Machine-learning estimates, not calculations

## tetragonal Zr5Te4(110)/monoclinic ZrTe3(001)
ML-r2SCAN+rVV10 results
work per unit area to separate the interface into two free surfaces: 0.78 J/m2